ML-DFT-r2SCAN predicts that Cu3SnO [P3m1] has a bulk elastic modulus of 112 GPa.
ML-DFT-PBEsol gives the (131) face of Ho8Bi3O8Te [C2/m] a surface formation energy of 0.82 J m-2.
ML-DFT-r2SCAN predicts that amorphous Ga32.8Al7.2O60 (remark: a learned potential made the glass) has an energy of formation of -2.40 eV/atom.
ML-DFT-r2SCAN gives CaBiAl11 [C2/m] a bulk elastic modulus of 71 GPa.
ML-DFT-r2SCAN gives Y2SnHf [P63/mmc] a heat of formation of -0.40 eV/atom.
ML-r2SCAN+rVV10 with HSE06 band edges predicts that Sn(100) on PbF2(110) (fluorite structure) has a Schottky barrier height for electrons of 2.25 eV.
ML-r2SCAN+D3 predicts that amorphous GeSiSe (atomic ratio Ge:Si:Se = 17:8:75) (remark: a learned potential made the glass) has an energy of formation of -0.17 eV/atom.
ML-DFT-r2SCAN gives Ca2TiGe [Amm2] a shear modulus of 27.8 GPa.
ML-DFT-r2SCAN predicts that a dilute W solute in Cu [P63/mmc] has a ΔH_sol (elemental solute reference) of 2.50 eV.
ML-r2SCAN+rVV10 predicts that Cr(110) deposited on Ni2Si(210) (Co2Si structure) (remark: this method failed a lab check) has a work of separation of 4.24 J m-2.
ML-DFT-r2SCAN predicts that HfW on amorphous Al2O3 with 7 O/nm² between them (remark: a learned potential made the glass) has an unrelaxed W_sep of 2.75 J m-2.
ML-DFT-PBEsol predicts that the (311) surface of CoSnGe [F-43m] has a surface formation energy of 1.01 J m-2.
ML-r2SCAN+rVV10 gives the (111) face of LiSCN (lithium rhodanide) [Pnma] a surface formation energy of 0.26 J m-2.
ML-HSE06+D3 gives Ca4AgTe5 [P3m1] a heat of formation of -1.41 eV/atom.
ML-r2SCAN+U gives Ca2MgFeO4 [C2221] a bulk elastic modulus of 131 GPa.
ML-r2SCAN with HSE06 band edges gives an O_Se center in Cu6SnWSe8 [F-43m] (remark: further charges may be stable) a (+1/0) donor level above the valence band of 0.08 eV.